Estimated by a model fitted to DFT

ML-HSE06 predicts that the Se_Sb-Cr_i pair in zinc-blende GaSb has a binding energy (positive if they attract) (Se_Sb(+1) + Cr_i(+1) → Se_Sb–Cr_i(+2)) of -0.08 eV. ML-HSE06 gives one O atom in an interstitial position next to a single Be atom replacing Si in alpha-quartz SiO2 a E_B (neutral) of 2.77 eV. ML-HSE06 predicts that the nearest-neighbour pair of the Na interstitial and B occupying one Si site in 4H-SiC has a binding energy for all-neutral constituents of 3.77 eV. ML-estimated HSE06 predicts that As on the O sublattice immediately neighbouring interstitial C in sinoite (Si2N2O) has an energy released by the reaction As_O(-1) + C_i(-2) → As_O–C_i(-3) of -0.77 eV. estimated HSE06 predicts that a Co_i interstitial beside a silicon atom occupying a zirconium site in HfZrO4 (space group Pc) (an ordered alloy) has a complex binding energy, Si_Zr(0) + Co_i(+1) → Si_Zr–Co_i(+1) of 0.94 eV. ML-predicted HSE06 gives a complex of a single Zr atom replacing In and a vacancy on the In sublattice at nearest-neighbour separation in InGaZnO4 (space group P2/m) (an ordered alloy) a binding energy at E_F = the valence band's top of 0.49 eV. ML-predicted HSE06 predicts that S on Ge's site next to interstitial Be in germanium has a reaction energy gain for S_Ge(0) + Be_i(+2) → S_Ge–Be_i(+2) of 1.36 eV. ML-estimated HSE06 predicts that C on Y's site next to Sn on Y's site in bixbyite Y2O3 has a binding energy for E_F pinned at the conduction band's bottom of 0.08 eV. surrogate HSE06 gives an extra, interstitial N atom beside I on the O site in monoclinic HfO2 a binding energy (positive if they attract) (I_O(+1) + N_i(+1) → I_O–N_i(+2)) of 0.32 eV. surrogate HSE06 gives N at a site normally held by O next to substitutional Be on the Al site in corundum (Al2O3) a Fermi-level-dependent binding energy at the valence band's top of 2.01 eV. ML-HSE06 gives Mo on Ga's site next to Se on O's site in β-Ga2O3 (space group C2/m) a neutral binding energy of 0.16 eV. ML-HSE06 predicts that Ge on the Ga site next to Ti at a Ga site in wurtzite GaN (space group P63mc) has a binding energy with the Fermi level at the conduction band's bottom of 0.04 eV. ML-predicted HSE06 predicts that the K_Ga-Li_Ga complex in zinc-blende GaP has a binding energy (Fermi level at mid-gap) of -0.17 eV. estimated HSE06 gives the Sb_Si-V_Si complex in β-Si3N4 a Fermi-level-dependent binding energy at the conduction band's bottom of -1.21 eV. estimated HSE06 gives the Br_Si-Cl_i complex in diamond cubic Si (space group Fd-3m) a binding energy when E_F lies at the conduction band's bottom of 1.79 eV. ML-predicted HSE06 gives Ti at a site normally held by B adjacent to an empty B lattice site in h-BN (space group P63/mmc) a binding energy of the neutral pair of 4.37 eV. ML-predicted HSE06 gives the Nb_C-O_C pair in C (space group Fd-3m) a binding energy with pair and constituents neutral of 4.86 eV. estimated HSE06 predicts that interstitial Co next to interstitial Fe in MgO (space group Fm-3m) has a binding energy (positive if they attract) (Co_i(+2) + Fe_i(+1) → Co_i–Fe_i(+3)) of -0.55 eV. ML-estimated HSE06 gives the F_O-La_Zr complex in zircon (ZrSiO4) an equilibrium binding energy at mid-gap of 0.61 eV. ML-estimated HSE06 gives the nearest-neighbour configuration of the Zn-on-W substitution and one Nb atom in place of a host W atom in bulk 2H-WS2 a binding energy of the pair in charge state -2 of -0.34 eV. ML-HSE06 predicts that a complex of Al replacing a Zn atom and a N_S substitution in zinc-blende ZnS (space group F-43m) has a neutral-state association energy of 4.11 eV. ML-estimated HSE06 gives the Ti_Ce-C_i pair in ceria (CeO2) (space group Fm-3m) a binding energy (positive if they attract) (Ti_Ce(0) + C_i(-1) → Ti_Ce–C_i(-1)) of 1.39 eV. ML-predicted HSE06 gives the Lu_In substitutional defect and the Sn-on-In substitution on neighbouring sites in zinc-blende InP a binding energy in the neutral charge state of -0.01 eV. surrogate HSE06 predicts that Zr on Cd's site next to interstitial Cu in zinc-blende CdTe has a binding energy (positive if they attract) (between neutral defects) of 0.29 eV.